Estimates for ideal, clean interfaces

At the ML-predicted r2SCAN+rVV10 level, hexagonal Co(10-11) deposited on AlTaO$_4$(010) (remark: this method failed a lab check: work of separation) shows a work per unit area to separate the interface into two free surfaces of 1.31 J/m2.
At the ML-predicted r2SCAN+rVV10 level, Bi$_2$TeO$_6$(010) deposited on YScO$_3$(100) shows a work per unit area to separate the interface into two free surfaces of 1.93 J/m2.
According to ML-predicted r2SCAN+rVV10, an Al(111)/β-YF3-type YF$_3$(001) stack (remark: this method failed a lab check: a work of adhesion's change between two substrates) has a reversible work per unit area to separate the interface into two free surfaces of 0.58 J/m2.
At the ML-predicted r2SCAN+rVV10 level, Ni$_3$Ge(110) deposited on Cs$_2$S(100) (remark: this method failed a lab check: work of separation) shows a work per unit area to separate the interface into two free surfaces of 0.58 J/m2.
According to ML-predicted r2SCAN+rVV10, Ti(0001) deposited on TaB(001) has a work per unit area to separate the interface into two free surfaces of 5.39 J/m2.
According to ML-predicted r2SCAN+rVV10, Pmmn Cu3Sn(100) on I4/mmm NbGa3(101) has a work per unit area to separate the interface into two free surfaces of 2.68 J/m2.
At the ML-predicted r2SCAN+rVV10 level, Ta(110) deposited on Ta$_6$S(001) shows a work per unit area to separate the interface into two free surfaces of 4.38 J/m2.
At the ML-predicted r2SCAN+rVV10 level, Ru$_2$Si(100) deposited on HoTl(110) shows a work per unit area to separate the interface into two free surfaces of 3.68 J/m2.
According to ML-predicted r2SCAN+rVV10, SrF$_2$(111) deposited on Ag$_2$O$_3$(110) has a work per unit area to separate the interface into two free surfaces of 0.71 J/m2.
According to ML-predicted r2SCAN+rVV10, LaCd(110) deposited on TiPtSn(110) (remark: this method failed a lab check: work of separation) has a work per unit area to separate the interface into two free surfaces of 2.46 J/m2.
According to ML-predicted r2SCAN+rVV10, Rh(111) on Zr-ended SrZrO3(101) (orthorhombic perovskite structure) (remark: this method failed a lab check: a work of adhesion's change between two substrates) has a reversible work per unit area to separate the interface into two free surfaces of 1.61 J/m2.
According to ML-predicted r2SCAN+rVV10, TaN(11-20) [P-6m2] deposited on AlAsO$_4$(01-12) (remark: this method failed a lab check: work of separation) has a work per unit area to separate the interface into two free surfaces of 2.5 J/m2.
At the ML-predicted r2SCAN+rVV10 level, Cmcm SrSn(001) on P63/mmc Mo2GaC(10-10) shows a work per unit area to separate the interface into two free surfaces of 1.23 J/m2.
At the ML-predicted r2SCAN+rVV10 level, Bi$_2$MoO$_6$(110) deposited on BaCu$_2$O$_2$(001) shows a work per unit area to separate the interface into two free surfaces of 1.15 J/m2.
According to ML-predicted r2SCAN+rVV10, In$_2$S$_3$(001) deposited on AgTcO$_4$(001) has a work per unit area to separate the interface into two free surfaces of 0.57 J/m2.
At the ML-predicted r2SCAN+rVV10 level, NbIr$_3$(111) deposited on WN(10-10) shows a work per unit area to separate the interface into two free surfaces of 2.84 J/m2.
According to ML-predicted r2SCAN+rVV10, P6/mmm ThNi2(0001) on Fm-3m Ca(111) has a work per unit area to separate the interface into two free surfaces of 3.14 J/m2.
At the ML-predicted r2SCAN+rVV10 level, Pm-3m TiRe(100) on Pm-3m LaCd(110) shows a work per unit area to separate the interface into two free surfaces of 3.3 J/m2.
At the ML-predicted r2SCAN+rVV10 level, Si(110) deposited on CeO$_2$(110) shows a work per unit area to separate the interface into two free surfaces of 2.59 J/m2.
At the ML-predicted r2SCAN+rVV10 level, YPt$_3$(110) deposited on ZnGeAs$_2$(110) (remark: this method failed a lab check: work of separation) shows a work per unit area to separate the interface into two free surfaces of 3.14 J/m2.
According to ML-predicted r2SCAN+rVV10, F-43m SiGe(110) on Pm-3m KMgH3(110) has a work per unit area to separate the interface into two free surfaces of 1.61 J/m2.
According to ML-predicted r2SCAN+rVV10, YNi$_2$(100) deposited on LuMg(110) has a work per unit area to separate the interface into two free surfaces of 2.91 J/m2.
At the ML-predicted r2SCAN+rVV10 level, Al(111) deposited on MgTiO$_3$(01-12) (remark: this method failed a lab check: work of separation) shows a work per unit area to separate the interface into two free surfaces of 1.36 J/m2.
At the ML-predicted r2SCAN+rVV10 level, V$_2$C(010) deposited on ScAlN$_2$(110) [wurtzite (10-10)] (remark: this method failed a lab check: work of separation) shows a work per unit area to separate the interface into two free surfaces of 3.63 J/m2.
At the ML-predicted r2SCAN+rVV10 level, TlCl(100) deposited on RbF(100) shows a work per unit area to separate the interface into two free surfaces of 0.26 J/m2.
According to ML-predicted r2SCAN+rVV10, ZrTe$_2$(0001) deposited on orthorhombic BaTiO$_3$(010) (remark: this method failed a lab check: work of separation) has a work per unit area to separate the interface into two free surfaces of 0.31 J/m2.
According to ML-predicted r2SCAN+rVV10, P21/m TaSe3(001) on C2/m TaTe2(20-1) has a work per unit area to separate the interface into two free surfaces of 0.34 J/m2.
According to ML-predicted r2SCAN+rVV10, SrGeTeO$_6$(0001) deposited on Cr$_2$O$_3$(0001) has a work per unit area to separate the interface into two free surfaces of 1.11 J/m2.
At the ML-predicted r2SCAN+rVV10 level, NbSe$_2$(0001) deposited on Bi$_2$O$_3$(010) (remark: this method failed a lab check: work of separation) shows a work per unit area to separate the interface into two free surfaces of 0.3 J/m2.
According to ML-predicted r2SCAN+rVV10, Al(001) on Bi2O3(−101) (bismite structure) (remark: this method failed a lab check: a work of adhesion's change between two substrates) has a reversible work per unit area to separate the interface into two free surfaces of 1.11 J/m2.
At the ML-predicted r2SCAN+rVV10 level, Ni$_2$Si(101) deposited on Sb$_2$Te$_3$(0001) (remark: this method failed a lab check: work of separation) shows a work per unit area to separate the interface into two free surfaces of 1.28 J/m2.
At the ML-predicted r2SCAN+rVV10 level, Ti$_2$AlC(0001) deposited on HgF$_2$(111) (remark: this method failed a lab check: work of separation) shows a work per unit area to separate the interface into two free surfaces of 5.4 J/m2.